Rough figures, taken from calculations and perturbed at random

| Formula | Space group | System | Method | Remark | Result |
|---|---|---|---|---|---|
| zircon-type ZrSiO4 | - | N replacing an O atom | approximate HSE06 | N_O(+5) can rearrange into a lower defect; N_O(+5) may not be converged; the host may rearrange around N_O(+4); the host may rearrange around N_O(+5) | transition level below conduction band (+5/+4) 5.65 eV |
| α-Al2O3 | - | Zn_Al-Cu_i complex | approximate HSE06 | the host may rearrange around Zn_Al–Cu_i(-2); Zn_Al–Cu_i can rearrange into a lower defect | 0/-2 thermodynamic level below the CBM 0.41 eV |
| hexagonal La2O3 | P-3m1 | N on O's site next to a vacancy of La | approximate HSE06 | the host may rearrange around N_O–v_La(0) | energy of the 0/-3 transition below the conduction band bottom 2.79 eV |
| fluorite CaF2 | - | complex of substitutional O on the F sublattice and a F vacancy | approximate HSE06 | - | depth of the -1/-2 level below the CBM -0.35 eV |
| baddeleyite-type HfO2 | - | La-on-Hf substitution directly beside the N_O substitutional defect | approximate HSE06 | La_Hf–N_O(+5) may not be converged; La_Hf–N_O(+4) may not be converged; the host may rearrange around La_Hf–N_O(+4) | distance of the +5/+4 level below the conduction band 5.28 eV |
| monoclinic ZrO2 | - | Ge on Zr's site next to La on Zr's site | approximate HSE06 | the host may rearrange around Ge_Zr–La_Zr(+1) | charge transition level (+2/+1) below the conduction band minimum 4.77 eV |
| ZnTe | F-43m | Cl atom occupying a Te site next to the Te vacancy | approximate HSE06 | the host may rearrange around Cl_Te–v_Te(+1) | energy of the +3/+1 transition below the conduction band bottom 1.21 eV |
| HfZrO4 | Pc | Ti occupying one Hf site as a nearest neighbour of substitutional Mg on the Hf site, an ordered alloy | approximate HSE06 | - | transition level below conduction band (0/-2) 4.41 eV |
| 4H-SiC | - | Cl on C's site next to N on C's site | approximate HSE06 | - | ε(0/-1) measured down from the conduction band edge 0.22 eV |
| cubic Y2O3 | - | Si_Y-O_i pair | approximate HSE06 | the host may rearrange around Si_Y–O_i(+3) | depth of the +3/+1 level below the CBM 4.53 eV |
| crystalline InGaZnO4, with Ga and Zn ordered in rows | - | Sn on Ga's site next to a vacancy of Ga | approximate HSE06 | the host may rearrange around Sn_Ga–v_Ga(+1) | transition level below conduction band (+1/-2) 1.07 eV |
| hafnon, HfSiO4 | - | single Si atom replacing Hf immediately neighbouring one Y atom in place of a host Hf atom | approximate HSE06 | - | 0/-1 thermodynamic level below the CBM 6 eV |
| sinoite (Si2N2O) | - | F at a site normally held by O and a vacant N site on neighbouring sites | approximate HSE06 | F_O–v_N can rearrange into a lower defect; at or just beyond a band edge in HSE06 | E_C − ε(-2/-3) -0.24 eV |